Predictions of a model fitted to DFT for real and hypothetical materials

According to ML-r²SCAN, Co-Bi-P-Al metallic glass (32 at.% Bi, 18 at.% P and 5 at.% Al, balance Co) (remark: a learned potential made the glass) has a ΔEf of 0.06 eV atom⁻¹. According to ML-r²SCAN, the (001) surface of Os3As2S4 [P21] (from the bulk band edges) has a valence band maximum below the vacuum level of 5.27 eV. At the ML-GGA-PBEsol level, HfVPd6 [P4/mmm] shows a G of 94 GPa. According to ML-r2SCAN+rVV10 with HSE06 band edges, the MgMoO4(110)/BaMoO4(001) interface has a ΔEv (film relative to the substrate) of 0.36 eV. According to ML-HSE, Ba2GeO4 (201) [Cmce] (from the bulk band edges) has a valence band maximum below the vacuum level of 5.48 eV. At the ML-r²SCAN level, Ba5(GaO3)3Br [C2221] shows a G of 33.3 GPa. According to ML-r2SCAN with HSE06 band edges, the Zr5Si3–AlGaN2(0001) interface (remark: this method failed a lab check) has a barrier height ΦBn of 0.72 eV. According to ML-r²SCAN, Ag5(VO4)Se (102) [P4/nmm] (from the bulk band edges) has a valence band maximum below the vacuum level of 5.45 eV. At the ML-r²SCAN level, Ca4Mg10Te13OsSe4 [R3m] shows an estimated energy band gap of 0.54 eV. According to ML-r²SCAN, MnNi14Sb [P4/mmm] has a plasma frequency of 3.96 eV. At the ML-r²SCAN level, Bi7Nb3O18 (010) [C2/m] shows a specific surface energy of 0.63 J/m^2. According to ML-r²SCAN, PtCuAu2 (110) [P4mm] has a specific surface energy of 1.30 J/m^2. At the ML-HSE level, amorphous Y58S42 oxide (remark: a learned potential made the glass) shows an estimated band gap including tail states of 5.56 eV. At the ML-r²SCAN level, the largely disordered Pt3Ta/Al2O3 interface, with 2 interfacial O atoms per nm² (remark: a learned potential made the glass) shows an unrelaxed interfacial separation energy per unit area of 2.75 J/m^2. At the ML-r²SCAN level, Sr6Mg23 [Fm-3m] (remark: without LO-TO splitting) shows a highest Γ-point phonon frequency of 264 cm^-1. At the ML-r²SCAN level, Sr2HoSbO6 [Fm-3m] shows a bulk modulus B of 151 GPa. According to ML-r2SCAN with HSE06 band edges, a F self-interstitial in NaAuF4 [I4/mcm] (remark: further charges may be stable) has an acceptor ionization energy (0/−1) of 2.38 eV. According to ML-r2SCAN+rVV10, Cs2LiInSb2 [Ibam] (remark: without LO-TO splitting) has a highest Γ-point phonon frequency of 258 cm^-1. According to ML-HSE, SiTeS (010) [P2_1/c] (from the bulk band edges) has a valence band maximum below the vacuum level of 6.10 eV. At the ML-HSE06 with spin–orbit coupling level, the Hg0.125Zn0.8125Mg0.0625Se/Al0.5Ga0.5As0.5625Sb0.4375 heterojunction grown on AlAs(001) (remark: this method failed a lab check) shows a ΔEv (first layer relative to the second layer) of -1.17 eV. At the ML-r2SCAN+rVV10 level, CoPt(001) with a Cr5B3(001) overlayer (remark: this method failed a lab check) shows an ideal work of separation of 5.92 J/m^2. At the ML model of a dielectric-dependent hybrid with spin–orbit coupling level, the SrHfO3/KTaO3 heterojunction grown on La0.5Bi0.5ScO3(001) (remark: this method failed a lab check) shows a ΔEc (second layer relative to the first layer) of -2.37 eV. According to ML-GGA-PBEsol, CaY2Sn4C2 [I4/mmm] has a ρ(300 K) of 25.0 uOhm cm. According to ML-r2SCAN+rVV10, monolayer BiOCl contacted by Cu(100) has an unrelaxed separation energy per unit area of 0.47 J/m^2.